SrCaCdHgTe4 in No. 2, evaluated at temperature T = 300 K by ML-r2SCAN+rVV10 -> frequency below which heat is carried (90%) 82 cm-1
CaCdPt2F12 in C2/m, at 300 K by ML-r2SCAN meta-GGA -> frequency below which heat is carried (90%) 138 cm-1
SrCa2S3 in No. 71, evaluated at temperature T = 300 K by ML-r2SCAN+rVV10 -> frequency below which heat is carried (90%) 172 cm-1
YTaO4 in No. 13, evaluated at temperature T = 300 K by ML-r2SCAN meta-GGA -> frequency below which heat is carried (90%) 298 cm-1
SrThP2S8 in No. 135, evaluated at temperature T = 300 K by ML-r2SCAN+rVV10 -> frequency below which heat is carried (90%) 60.5 cm-1
Bi6Mo2O15 in No. 5, evaluated at temperature T = 300 K by ML-r2SCAN meta-GGA -> frequency below which heat is carried (90%) 263 cm-1
Be7Si4Te14S in R3m, at 300 K by ML-r2SCAN+rVV10 -> frequency below which heat is carried (90%) 78 cm-1
Bi2CoMnO6 in No. 14, evaluated at temperature T = 300 K by ML-r2SCAN+U -> frequency below which heat is carried (90%) 237 cm-1
LiPbPS4 in I41/acd, at 300 K by ML-r2SCAN meta-GGA -> frequency below which heat is carried (90%) 96 cm-1
CaMg(GeO3)2 in R-3, at 300 K by ML-r2SCAN meta-GGA -> frequency below which heat is carried (90%) 223 cm-1
Ho5Cl3O5F2 in No. 10, evaluated at temperature T = 300 K by ML-r2SCAN meta-GGA -> frequency below which heat is carried (90%) 254 cm-1
NaLi2As in Cmcm, at 300 K by ML-r2SCAN meta-GGA -> frequency below which heat is carried (90%) 163 cm-1
AgMgInTe3 in No. 8, evaluated at temperature T = 300 K by ML-r2SCAN+rVV10 -> frequency below which heat is carried (90%) 62.5 cm-1
Co(LaO)2(PO4)2 in No. 14, evaluated at temperature T = 300 K by ML-r2SCAN+U -> frequency below which heat is carried (90%) 203 cm-1
InAlWO6 in P-31c, at 300 K by ML-r2SCAN meta-GGA -> frequency below which heat is carried (90%) 175 cm-1
Cd2Ba2TeSe3 in No. 5, evaluated at temperature T = 300 K by ML-r2SCAN+rVV10 -> frequency below which heat is carried (90%) 84 cm-1
LiMgZn3Cd3Sb13 in Cc, at 300 K by ML-r2SCAN+rVV10 -> frequency below which heat is carried (90%) 51.4 cm-1
MgCdTeS in P3m1, at 300 K by ML-r2SCAN+rVV10 -> frequency below which heat is carried (90%) 86 cm-1
CdSO3 in No. 14, evaluated at temperature T = 300 K by ML-r2SCAN meta-GGA -> frequency below which heat is carried (90%) 127 cm-1
VO2F in No. 9, evaluated at temperature T = 300 K by ML-r2SCAN meta-GGA -> frequency below which heat is carried (90%) 451 cm-1
ordered SrTe0.75S0.25 in No. 47, evaluated at temperature T = 300 K by ML-r2SCAN+rVV10 -> frequency below which heat is carried (90%) 97 cm-1
Sr2PuRuO6 in No. 14, evaluated at temperature T = 300 K by ML-r2SCAN+U -> frequency below which heat is carried (90%) 174 cm-1
Y2Si3HgN4O4 in No. 15, evaluated at temperature T = 300 K by ML-r2SCAN meta-GGA -> frequency below which heat is carried (90%) 423 cm-1
BaCuAlSi2S7 in No. 144, evaluated at temperature T = 300 K by ML-r2SCAN+rVV10 -> frequency below which heat is carried (90%) 145 cm-1
Zr3Mn3Tc2RhS12 in No. 105, evaluated at temperature T = 300 K by ML-r2SCAN meta-GGA -> frequency below which heat is carried (90%) 100 cm-1
GaNbO4 in P2/c, at 300 K by ML-r2SCAN meta-GGA -> frequency below which heat is carried (90%) 266 cm-1
Ba3Li2S4 in No. 12, evaluated at temperature T = 300 K by ML-r2SCAN+rVV10 -> frequency below which heat is carried (90%) 107 cm-1
U2Rh6Br3Cl3O12 in No. 176, evaluated at temperature T = 300 K by ML-r2SCAN meta-GGA -> frequency below which heat is carried (90%) 150 cm-1
Sr4Gd3BiCl4O8 in I4mm, at 300 K by ML-r2SCAN meta-GGA -> frequency below which heat is carried (90%) 309 cm-1
C14H26NiO6 in No. 2, evaluated at temperature T = 300 K by ML-r2SCAN+U -> frequency below which heat is carried (90%) 142 cm-1
Cu3AlO6 in No. 51, evaluated at temperature T = 300 K by ML-r2SCAN+U -> frequency below which heat is carried (90%) 205 cm-1
Y6MnGe2S14 in No. 143, evaluated at temperature T = 300 K by ML-r2SCAN meta-GGA -> frequency below which heat is carried (90%) 89 cm-1